Machine-learning estimates, not calculations

[ML-predicted r²SCAN+rVV10] P-3m1 Tm2O2S(0001) on P3121 Se(10-10): work of separation W_sep = 0.36 J/m2
[ML-predicted r²SCAN+rVV10] Ti(0001) on N-terminated Ti3AlN(001) (antiperovskite type) (remark: this method has passed no lab check, and failed one on pairs that react): work of separation W_sep = 3.83 J/m2
[ML-predicted r²SCAN+rVV10] NiSb2(110) grown on BaTe3(001) (remark: this method failed a lab check: work of separation): work of separation W_sep = 0.82 J/m2
[ML-predicted r²SCAN+rVV10] Ni(111) on GaPO4(01−12) (berlinite type) (remark: this method failed a lab check: a work of adhesion's change between two substrates): work of separation W_sep = 1.16 J/m2
[ML-predicted r²SCAN+rVV10] NaI(110) grown on MgF2(110): work of separation W_sep = 0.73 J/m2
[ML-predicted r²SCAN+rVV10] Pa-3 CuS2(100) on Fm-3m TbTe(100): work of separation W_sep = 1.45 J/m2
[ML-predicted r²SCAN+rVV10] P42/mnm MnF2(101) on P-3m1 ZrSe2(0001): work of separation W_sep = 0.26 J/m2
[ML-predicted r²SCAN+rVV10] CuZn(110) on Al-terminated Ta2AlC(0001) (211 MAX type) (remark: this method has passed no lab check, and failed one on pairs that react): work of separation W_sep = 2.82 J/m2
[ML-predicted r²SCAN+rVV10] Fd-3m LaNi2(110) on Fm-3m Cu(100): work of separation W_sep = 3.17 J/m2
[ML-predicted r²SCAN+rVV10] TiGe2(010) grown on Fe2O3(0001) (remark: this method failed a lab check: work of separation): work of separation W_sep = 1.84 J/m2
[ML-predicted r²SCAN+rVV10] MnPt(001) grown on Si(110) (remark: this method failed a lab check: work of separation): work of separation W_sep = 3.52 J/m2
[ML-predicted r²SCAN+rVV10] hexagonal MoS2(0001) grown on PbO(100): work of separation W_sep = 0.3 J/m2
[ML-predicted r²SCAN+rVV10] CrB(010) grown on PdGe(101): work of separation W_sep = 3.52 J/m2
[ML-predicted r²SCAN+rVV10] Al(111) grown on SiS2(100) (remark: this method failed a lab check: work of separation): work of separation W_sep = 0.21 J/m2
[ML-predicted r²SCAN+rVV10] Pnma SrRuO3(010) on I-4 Cu2ZnSnS4(100) (remark: this method failed a lab check: work of separation): work of separation W_sep = 1.35 J/m2
[ML-predicted r²SCAN+rVV10] Pmmn Cu3Sn(100) on Im-3m W(110): work of separation W_sep = 3.79 J/m2
[ML-predicted r²SCAN+rVV10] Cu2GeTe3(010) grown on NbSe2(0001): work of separation W_sep = 0.34 J/m2
[ML-predicted r²SCAN+rVV10] δ-NbN(100) grown on Co2B(101): work of separation W_sep = 3.2 J/m2
[ML-predicted r²SCAN+rVV10] NbB2(0001) grown on Pt2Si(101): work of separation W_sep = 4.28 J/m2
[ML-predicted r²SCAN+rVV10] P6/mmm ScB2(0001) on P63/mmc Ti3AlC2(0001): work of separation W_sep = 8.8 J/m2
[ML-predicted r²SCAN+rVV10] NiAl(110) on AlPO4(10−12) (berlinite type) (remark: this method failed a lab check: a work of adhesion's change between two substrates): work of separation W_sep = 0.73 J/m2
[ML-predicted r²SCAN+rVV10] La10Si8O3(10-10) grown on Ir3Si(101): work of separation W_sep = 3.65 J/m2
[ML-predicted r²SCAN+rVV10] Mo3Si(110) grown on Ag3PO4(110) (remark: this method failed a lab check: work of separation): work of separation W_sep = 3.09 J/m2
[ML-predicted r²SCAN+rVV10] P21/c Pd7Se2(10-1) on Fd-3m LuIr2(100): work of separation W_sep = 3.72 J/m2